Machine-learning estimates, not calculations

compound  symmetry  case  functional  remark  result
monoclinic HfO2  P21/c  K_Hf-Y_Hf complex  surrogate HSE06  -  energy gain upon K_Hf(+1) + Y_Hf(0) → K_Hf–Y_Hf(+1) 0.44 eV
wurtzite GaN  -  silicon on the gallium site paired with the gallium vacancy  surrogate HSE06  shallow levels aren't counted  E(0/-1) − E_VBM 1.49 eV
monoclinic ZrO2  P21/c  Be at a site normally held by Zr directly beside the O monovacancy  ML-predicted HSE06  shallow levels aren't counted  +2/0 charge-state transition energy above the VBM 1.17 eV
Ge  -  Au in interstitial configuration with charge -1, diamond-cubic  surrogate r2SCAN  -  migration barrier 0.61 eV
α-quartz SiO2  -  complex of Ga on the O sublattice and a single Br atom replacing O at nearest-neighbour separation  ML-estimated HSE06  -  pair binding energy for a Fermi level at mid-gap 1.73 eV
diamond  -  Be atom at an interstitial site paired with a F_i interstitial  surrogate HSE06  -  association energy for Be_i(0) + F_i(-1) → Be_i–F_i(-1) 0.76 eV
hexagonal La2O3  P-3m1  1NN complex of Te on the O sublattice with one Cl atom in place of a host O atom  ML-HSE06  -  binding energy of the -1 complex 0.78 eV
SiC  P63mc  Ni on interstitial sites in charge state +2, 4H  ML-estimated r2SCAN  -  migration enthalpy 2.39 eV
BN  F-43m  chromium migration by the interstitial mechanism, zinc-blende, charge +1  ML-predicted HSE06  -  rate-limiting migration barrier 1.94 eV
α-Al2O3  -  V_O vacancy beside Sn replacing an Al atom  ML-HSE06  -  Fermi-level-dependent binding energy at mid-gap 2.04 eV
zinc-blende GaAs  -  K atom at an interstitial site paired with a Mn_i interstitial  ML-predicted HSE06  -  energy lowering upon pairing, K_i(+1) + Mn_i(0) → K_i–Mn_i(+1) 0.17 eV
In2O3  Ia-3  tellurium hopping via vacancies, bixbyite, on O's site, paired with a vacancy of O, charge 0  estimated r2SCAN  -  long-range migration barrier 2.97 eV
β-Si3N4  -  V_Si-Cr_i pair  ML-HSE06  shallow levels aren't counted  ε(+2/+1) above the valence band maximum 0.76 eV
bixbyite Y2O3  -  complex of Zn substituting for Y and Zn replacing an Y atom  ML-HSE06  -  neutral binding energy 1.11 eV
monoclinic Ga2O3  -  Ag in place of one Ga atom next to Cl replacing an O atom  estimated HSE06  -  stabilization energy of the pair in Ag_Ga(0) + Cl_O(+1) → Ag_Ga–Cl_O(+1) 0.67 eV